These notes report only estimates from a machine-learned model of what the named methods would give, not calculations or measurements. Some random noise has been added.

For the silver–oxygen complex (AgGe–OGe) in α-Ge, the binding energy (neutral defects, positive if bound) expected from surrogate HSE06 is 1.74 eV.
With exchange and correlation described by surrogate HSE06, the binding energy of the complex (neutral defects, energy cost of separating the pair) for Pd at an interstitial site next to Mo at an interstitial site in α-Ge is 0.9 eV.
Density functional theory with surrogate HSE06 puts the capture energy (drop in energy on adding one neutral interstitial to the neutral cluster) for one F atom in an interstitial position attached to the B2V cluster in diamond cubic silicon (Fd-3m) at about 3.19 eV.
Note on the O–Fe complex (O_i–Fe_i) in zinc-blende SiGe (ordered alloy): complex binding energy (neutral pair from neutral constituents, energy cost of separating the pair) with surrogate HSE06 is about 0.7 eV.
Here the complex binding energy (neutral pair from neutral constituents, energy released on pairing) for the S_Ge-P_Si associate in zinc-blende SiGe (long-range-ordered alloy) is given by surrogate HSE06 as about 1.48 eV.
Using surrogate HSE06, we find that the pairing energy for neutral defects (positive means attraction) for the Cr-Pd pair (Cr(Ge)–Pd(i)) in diamond-cubic Ge is 1.0 eV.
The short answer is that the surrogate HSE06 complex binding energy for neutral defects (> 0 is attractive) for a Pt–Zn defect pair (Pt_{i}–Zn_{Ge}) in α-Ge is about 1.2 eV.
Note on a vacancy decorated with one Al on adjacent substitutional sites in α-Ge after capturing the O_i defect (remark: all defects neutral): incremental interstitial binding energy with surrogate HSE06 is about 2.29 eV.
Using surrogate HSE06, we find that the complex binding energy for neutral pair from neutral constituents (> 0 is attractive) for Bi on Ge's site next to Fe on Ge's site in diamond-cubic Ge (Fd-3m) is about 1.54 eV.
For a system consisting of Ag on Si's site next to Li on Ge's site in zinc-blende SiGe (F-43m, an ordered alloy), the surrogate HSE06 binding energy E_b (neutral pair from neutral constituents, isolated defects minus complex) is 1.3 eV.
For the Ca-Bi pair (CaSi–BiSi) in elemental silicon, the surrogate HSE06 pair binding energy (positive if bound) for neutral defects is about 1.8 eV.
Q: What is the surrogate HSE06 trapping energy (energy released when the neutral cluster binds one more neutral interstitial) for diamond-cubic Ge (Fd-3m) containing the Na_i defect attached to the vacancy-dopant cluster Te2V? A: 1.2 eV.
The cumulative binding energy that surrogate HSE06 assigns to a dopant-vacancy complex of composition N2C2V in silicon (remark: all defects neutral) is 6.4 eV.
For the attachment energy (one extra neutral interstitial joining a neutral cluster, positive if bound) of a single Pd interstitial attached to the ZnV complex in silicon, surrogate HSE06 yields about 3.44 eV.
The predicted incremental binding energy (separate cluster and interstitial minus the combined complex, all neutral) for a vacancy decorated with two N on adjacent substitutional sites in α-Ge after capturing the Hf_i defect, using surrogate HSE06, is 5.1 eV.
In surrogate HSE06, the interstitial trapping energy (energy before capture minus energy after, neutral charge states throughout) associated with the vacancy-dopant cluster Te4V in silicon-I with the S_i defect attached is 0.3 eV.
The surrogate HSE06 pair binding energy (neutral pair from neutral constituents, positive = bound) for Ag_Ge-N_i in zinc-blende SiGe (F-43m, ordered alloy) is 1.23 eV.
What does surrogate HSE06 give for the total binding energy (energy released on assembling the neutral cluster from isolated neutral defects) of a vacancy decorated with three S and one Mg on adjacent substitutional sites in diamond cubic Si (Fd-3m, cubic)? about 9.84 eV.
